Rough figures, taken from calculations and perturbed at random

- 4H-SiC (P63mc), interstitial C next to interstitial O: approximate HSE06 binding energy of the complex for (C_i–O_i)× from C_i× + O_i× (positive = bound) 2.08 eV